Approximate values from a learned model (not simulated directly):

According to ML-r²SCAN, amorphous Si70B20Al5Ba5 oxide (remark: a learned potential made the glass) has a static dielectric constant of 4.5.

At the ML-r²SCAN level, amorphous Mg60Co36La4 oxide (remark: a learned potential made the glass) shows a static dielectric constant of 13.

At the ML-r²SCAN level, non-crystalline ZrHfSiBaOx (Zr:Hf:Si:Ba = 50:31:10:9) (remark: a learned potential made the glass) shows a static dielectric constant of 18.

According to ML-r²SCAN, amorphous Si67B20Al7Mg6 oxide (remark: a learned potential made the glass) has a static dielectric constant of 4.1.

At the ML-r²SCAN level, amorphous Ga83S8W9 oxide (remark: a learned potential made the glass) shows a static dielectric constant of 10.

At the ML-r²SCAN level, amorphous Ge41In25Sb6Ba28 (remark: a learned potential made the glass) shows a static dielectric constant of 23.

According to ML-r²SCAN, non-crystalline WS (atomic ratio W:S = 30:70) (remark: a learned potential made the glass) has a static dielectric constant of 11.

At the ML-r²SCAN level, non-crystalline Bi-Al-O-N (cation ratio Bi:Al = 54:46, N/(N+O) = 0.11) (remark: a learned potential made the glass) shows a static dielectric constant of 18.

At the ML-r²SCAN level, non-crystalline Si-Sr-O-N (cation ratio Si:Sr = 83:17, N/(N+O) = 0.59) (remark: a learned potential made the glass) shows a static dielectric constant of 9.

At the ML-r²SCAN level, non-crystalline ZnGaWOx (Zn:Ga:W = 74:14:12) (remark: a learned potential made the glass) shows a static dielectric constant of 14.

At the ML-r²SCAN level, non-crystalline InWSiSnOx (In:W:Si:Sn = 45:24:18:13) (remark: a learned potential made the glass) shows a static dielectric constant of 12.

At the ML-r²SCAN level, non-crystalline HfTaScOx (Hf:Ta:Sc = 51:30:19) (remark: a learned potential made the glass) shows a static dielectric constant of 19.

At the ML-r²SCAN level, non-crystalline TiGaSiGeOx (Ti:Ga:Si:Ge = 40:25:18:17) (remark: a learned potential made the glass) shows a static dielectric constant of 12.

According to ML-r²SCAN, amorphous As56Sn24Ga20 oxide (remark: a learned potential made the glass) has a static dielectric constant of 10.

At the ML-r²SCAN level, amorphous Hf36Sr30Al24Lu10 oxide (remark: a learned potential made the glass) shows a static dielectric constant of 14.

According to ML-r²SCAN, non-crystalline MgPYOx (Mg:P:Y = 62:22:16) (remark: a learned potential made the glass) has a static dielectric constant of 10.